Estimates, from a fitted model

compound | ML-estimated volume per atom [Å³/atom]
P0.05Si0.95Pd5 14.42
HoInIr2 18.09
NaH7Sb4O2 16.61
AgMgCeSe3 24.3
K2H16C5Cl2O4 10.42
Re3Te4Br 27.1
trigonal Ta3CsTe2O12 [P-3m1, No. 164] 15.51
Ta3NiKS9 21.9
tetragonal CoCu2BaSe2F2 [P4mm, No. 99] 17.86
Fe2Y5Se2 23.3
Li0.4Na1.6WO4 13.42
V3AgS2O12 12.18
YLa2Ge 30.6
Pd4InGd 17.47
NbMnH2O5 9.62
MnTm2H6N2O4 9.12
Cu5As2O10 11.85
KPF4 16.73
MgCa6N5 17.32
PdNdNaO3 13.84
Ta2SrLa2N6 15.27
Te0.04La0.96Mg2 28.4
monoclinic CaSi2P2O2 [P21, No. 4] 16.75
rhombohedral AuNi2Ge [R-3m, No. 166] 13.05